Approximate values from a learned model for possibly hypothetical materials

ML-r2SCAN+rVV10 gives Al2 Ga6 La15 Rh4 Y5 [P4/n, No. 85] a predicted E_gap of 0.00 eV.

ML-HSE06 on a learned potential's paths gives O migration by the vacancy mechanism in Bi3Sc5O12 [Ia-3d] (charge: -2, path: the easiest) an Em of 0.61 eV.

ML-r2SCAN gives Ir1 S8 Ti4 [C2/m, No. 12] a plasma energy of 2.21 eV.

ML-r2SCAN gives Hf2 Nb2 Ni4 Sr3 [P-4, No. 81] a K0 of 63 GPa.